A fitted model's guesses.

Compound  Method  Shortest nearest-neighbor distance across the interface [Å]
Pm-3m VTc(100) on R-3m MgCN2(01-12)  ML-r2SCAN+rVV10  2.08